Estimates, from a fitted model

For each compound: ML-estimated a lattice parameter [nm]; ML-estimated volume per atom [Å³]; ML-estimated hardness [GPa]; ML-estimated room-temperature thermal conductivity [W/(m K)]
Co2NTi4 (Fd-3m, no. 227): 1.12, 12.85, 11, 5.7
As2K5Pt (P6_3/mmc, no. 194): 0.604, 32.5, 1.1, 0.96
SrCo0.6Ni0.4Sn3 (I4mm, no. 107): 0.505, 24.1, 2.6, 16.9
Fe1.86Ni0.87Pd0.27P0.25B0.75 (I-4, no. 82): 1.07, 10.63, 9, 6.7
CaI14Mo6 (Pn-3, no. 201): 1.35, 35.9, 1.3, 0.79
Cr2N6Sr3 (R-3c, no. 167): 0.627, 14.69, 7.4, 3.69
AgGePS (R3m, no. 160): 0.450, 20.6, 3.1, 1.35
Hf3Si (Pm-3n): 0.70, 19.51, 11, 8.1